Task: estimate the ML-r2SCAN result for the B impurity in Ir at T = 700 K.
Answer: free energy of grain boundary segregation -1.6 eV

Task: estimate the ML-r2SCAN result for Cl in Al at 450 K.
Answer: free energy of grain boundary segregation -1.4 eV